Crystal & Symmetry & Method & Second-order elastic constant C44 [GPa] \\
\hline
UZn3Ni4 & Pm & ML-DFT (r2SCAN) & 54.1 \\
TaTeBr3 & P2/c, No. 13 & ML-r2SCAN+rVV10 & 7.3 \\
NbCoNiIn & F-43m & ML-DFT (r2SCAN) & 102.6 \\
Ti2Co2In & Cmmm & ML-DFT (r2SCAN) & 65.8 \\